Machine-learning estimates, not calculations

3C-SiC (F-43m), interstitial Be next to interstitial Ni; estimated HSE06 hybrid DFT; binding energy (positive if they attract) (Be_i(+2) + Ni_i(0) → Be_i–Ni_i(+2)) 0.47 eV